# Predictions of a model fitted to DFT for known or invented materials

Calculations on amorphous Si0.7Hf0.3O2 on InGaAs2 with ML-r²SCAN with hybrid band edges (remark: a learned potential made the glass; this method failed a lab check) yield a conduction band offset (Si0.7Hf0.3O2 minus InGaAs2) of 4.18 eV.
Calculations on CaYAgSe3 (I4/mmm) with ML-r²SCAN and r²SCAN+rVV10 yield an ε(0) of 21.6.
Calculations on the Pt (111)/Ta2C (0001) interface with ML-r²SCAN+rVV10 (remark: this method failed a lab check) yield a separation work of 6.13 J/m^2.
With ML-r²SCAN+rVV10 with HSE06 band edges, we obtain for monolayer HfSe2 on Al(111) (remark: this method failed a lab check) an n-type barrier height of 0.21 eV.